Predictions of a model fitted to DFT

Formula & Space group & System & Method & Result \\
\hline
AgKS6Sn2Sr & P2_1 & - & ML-r2SCAN+rVV10 & energy separation to the next conduction band 0.33 eV \\
LaO7Pt2Y & P2_1 & evaluated at temperature T = 300 K & ML-r²SCAN & off-diagonal contribution to lattice thermal conductivity in percent 4.2 \\
Ce3Rh2Sc2 & C2/m & - & ML-r²SCAN & unscreened free-carrier plasma energy ħω_p 2.09 eV \\
Cu2Mg8Ru & Cmmm & - & ML-r²SCAN & C12 38 GPa \\